Approximate values: calculated results with some random noise added.

The predicted metastable trap depth Ec − Et (+4/+3) for the Al_Ti-N_O complex in anatase (titania), using approximate HSE06 hybrid DFT, is 1.35 eV.
Within the approximate r²SCAN+rVV10 with HSE06 band edges approximation, the CBO (CdBr2 relative to PtSe2) for 1L-CdBr2/1L-PtSe2 takes the value about 0.32 eV.
Within approximate PBE0, the trap level Et − Ev (+2/0) for the F_O-H_i complex in α-beryllia comes to about 4.59 eV.
The binding energy of the complex (energy cost of separating the pair) for F_O^+1 + V_O^+1 ⇌ (F_O–V_O)^+2 that approximate HSE06 hybrid DFT assigns to F on O's site next to a vacancy of O in α-Al2O3 (R-3c) is about -0.4 eV.
In the approximate r2SCAN meta-GGA description of Mg migration by the interstitial mechanism in BN (F-43m, zinc-blende, charge +2), the 3D migration barrier is about 1.68 eV.
Note on Zn vacancy in InGaZnO4 (P2/m, an ordered alloy) (remark: the host may rearrange around v_Zn(+1); a lower state of v_Zn(+1) may be missing): metastable trap depth Ec − Et (+1/0) with approximate HSE06 hybrid DFT is 1.9 eV.
In this work, the trap level Et − Ev (+2/+1) for Ti on Ga's site next to interstitial O in β-Ga2O3 (C2/m) at the approximate PBE0 level is about 1.5 eV.
In approximate HSE06 hybrid DFT, the trap depth Ec − Et (0/-1) associated with the Mg_Ga-P_N complex in gallium(III) nitride (GaN) (remark: Mg_Ga–P_N can rearrange into a lower defect) is 2.0 eV.
With approximate r2SCAN meta-GGA, the 3D migration barrier for interstitial Cr (Cr_i) diffusion in aluminium arsenide (AlAs) (q = +1, unpaired electrons: 5) is about 0.4 eV.
Going by approximate r2SCAN meta-GGA, the lowest total energy found for defects 4.24 Å apart minus that of the nearest pair in the 0 charge state for N on O's site next to Ta on Hf's site in monoclinic HfO2 (P21/c) should be about 0.32 eV.
In approximate HSE06 hybrid DFT, the trap level Et − Ev (+1/0) associated with the C_Si-Cl_i complex in elemental silicon (Si) (remark: the host may rearrange around C_Si–Cl_i(0)) is 0.55 eV.
If you need the ΔSBH for electrons for Ga for Si in plane 2 (site 1, with 4 Si as neighbours) at a contact of amorphous Ti0.33Si0.67 on Si, sample 2, approximate HSE06 + spin-orbit coupling gives 0.2 eV.
The approximate HSE06 hybrid DFT result for the binding energy of the complex (energy cost of separating the pair) for neutral defects of Ge on Zr's site next to Ge on Zr's site in monoclinic ZrO2 (P21/c) is about 0.67 eV.
The approximate r²SCAN with HSE06 band edges data give the p-SBH for a Be/diamond(111) Schottky junction (remark: this method failed its lab check) as about 0.9 eV.
Approximate HSE06 hybrid DFT predicts the metastable trap level Et − Ev (+1/0) for the Hf_La-N_O complex in hexagonal lanthanum(III) oxide (P-3m1) to be 1.8 eV.
According to approximate r2SCAN meta-GGA, the maximum saddle-point energy of jumps in which the solute moves for vacancy-mediated vanadium diffusion on the Cu sublattice in copper (Cu) equals about 0.62 eV.
Checked the approximate PBE0 trap level Et − Ev (+1/0) for Hf on Al's site next to interstitial N in wurtzite AlN (P63mc) and got about 2.42 eV.
